TaMnV4 [P3m1] by ML-r2SCAN → μ0M 0.041 T
CoRh4Ga5 [P4/mmm, tetragonal] by ML-r2SCAN → μ0M 0.058 T
MnCu2IrPt5 [I4/mmm] by ML-r2SCAN → μ0M 0.012 T
Th4MnC5 [P3m1, trigonal] by ML-r2SCAN → μ0M 0.009 T